Rough figures, taken from calculations and perturbed at random.

Entry for the monolayer SnSe/Ag (110) interface: approximate r2SCAN+rVV10 energy per unit area to separate the interface into unrelaxed slabs = about 0.6 J m⁻².
Approximate DFT (r2SCAN) predicts the work per unit area to separate the interface without relaxation for largely disordered HfY on amorphous HfO2 with 7 O/nm² between them (remark: a learned potential made the glass) to be about 2.9 J m⁻².
We consider amorphous ZrO2 covered by Ta3Sc (remark: a learned potential made the glass), for which the approximate DFT (r2SCAN) work per unit area to separate the interface without relaxation is about 4.6 J m⁻².
Result for the monolayer WS2/HfTe2 interface, approximate r2SCAN+rVV10 level, energy per unit area to separate the interface into unrelaxed slabs: about 0.3 J m⁻².
With the approximate r2SCAN+rVV10 functional, the energy per unit area to separate the interface into unrelaxed slabs for monolayer SnSe2 on Pt(111) works out to 2.2 J m⁻².
The table lists the approximate DFT (r2SCAN) work per unit area to separate the interface without relaxation for amorphous Al2O3 covered by crystalline Au (remark: a learned potential made the glass) as about 0.5 J m⁻².
With exchange and correlation described by approximate r2SCAN+rVV10, the energy per unit area to separate the interface into unrelaxed slabs for monolayer PtSe2 on CuZn(110) is about 1.2 J m⁻².
For amorphous HfSiO4 covered by largely disordered BeNb (remark: a learned potential made the glass), the work per unit area to separate the interface without relaxation at the approximate DFT (r2SCAN) level of theory is 2.44 J m⁻².
With exchange and correlation described by approximate DFT (r2SCAN), the work per unit area to separate the interface without relaxation for amorphous ZrO2 covered by crystalline Hf3TaC4 (remark: a learned potential made the glass) is 2.02 J m⁻².
For the work per unit area to separate the interface without relaxation of Os3Sr on amorphous HfSiO4 (remark: a learned potential made the glass), approximate DFT (r2SCAN) yields 2.3 J m⁻².
For the monolayer GaTe/HfN (100) interface, the approximate r2SCAN+rVV10 energy per unit area to separate the interface into unrelaxed slabs is 1.02 J m⁻².
At the approximate DFT (r2SCAN) level, the work per unit area to separate the interface without relaxation for amorphous ZrO2 covered by crystalline Re3Zr, with 4.5 O/nm² at the interface (remark: a learned potential made the glass) is about 4.78 J m⁻².
Result for the monolayer PtSe2/AuAl2 (111) interface, approximate r2SCAN+rVV10 level, energy per unit area to separate the interface into unrelaxed slabs: 0.79 J m⁻².
Q: What is the approximate DFT (r2SCAN) work per unit area to separate the interface without relaxation for amorphous SiO2 covered by Tl3Hf (remark: a learned potential made the glass)? A: about 0.15 J m⁻².
With exchange and correlation described by approximate DFT (r2SCAN), the work per unit area to separate the interface without relaxation for IrNi on amorphous SiO2 (remark: a learned potential made the glass) is 1.16 J m⁻².
For reference, the approximate DFT (r2SCAN) work per unit area to separate the interface without relaxation for amorphous HfO2 covered by Sc3Fe (remark: a learned potential made the glass) is about 4.4 J m⁻².
If you need the energy per unit area to separate the interface into unrelaxed slabs for the monolayer Sb2Te3/NbN (100) interface, approximate r2SCAN+rVV10 gives about 1.0 J m⁻².
The approximate r2SCAN+rVV10 result for the energy per unit area to separate the interface into unrelaxed slabs of monolayer InSe on TaC(100) is 0.43 J m⁻².
